ML-r²SCAN+rVV10 gives glassy Hf₀.₅₄Ge₀.₃₃Sn₀.₁₃O₂ (remark: a learned potential made the glass) a Young's modulus of 115 GPa.

ML-r²SCAN+rVV10 predicts that amorphous In35Zn22Zr22Sn21 oxide (remark: a learned potential made the glass) has a Young's modulus of 115 GPa.

ML-r²SCAN+rVV10 predicts that amorphous Ni60Bi40 oxide (remark: a learned potential made the glass) has a Young's modulus of 62 GPa.

ML-r²SCAN+rVV10 gives glassy Al₀.₅₉Na₀.₂₁Sr₀.₂O₁.₁₉ (remark: a learned potential made the glass) a Young's modulus of 82 GPa.

ML-r²SCAN+rVV10 predicts that glassy SiLaOxNy (Si:La = 91:9, O:N = 82:18) (remark: a learned potential made the glass) has a Young's modulus of 90 GPa.

ML-r²SCAN+rVV10 gives glassy Sn₀.₄₁Zn₀.₃₇Al₀.₁₅B₀.₀₇O₁.₅₂ (remark: a learned potential made the glass) a Young's modulus of 117 GPa.

ML-r²SCAN+rVV10 predicts that glassy Cr₀.₁₅Te₀.₅₆Se₀.₂₉ (remark: a learned potential made the glass) has a Young's modulus of 22 GPa.

ML-r²SCAN+rVV10 predicts that glassy TaZnOxNy (Ta:Zn = 68:32, O:N = 44:56) (remark: a learned potential made the glass) has a Young's modulus of 128 GPa.

ML-r²SCAN+rVV10 predicts that glassy Si–N–H (78 at.% Si, 3 at.% N and 19 at.% H, ρ = 1.981 g/cm³) (remark: a learned potential made the glass) has a Young's modulus of 78 GPa.

ML-r²SCAN+rVV10 gives glassy Ge₀.₂₆Si₀.₁₅Te₀.₅₉ (remark: a learned potential made the glass) a Young's modulus of 22 GPa.

ML-r²SCAN+rVV10 predicts that glassy Hf₀.₅₄Ge₀.₄₆O₂ (remark: a learned potential made the glass) has a Young's modulus of 104 GPa.

ML-r²SCAN+rVV10 gives glassy C–H (64 at.% C and 36 at.% H, ρ = 1.643 g/cm³) (remark: a learned potential made the glass) a Young's modulus of 86 GPa.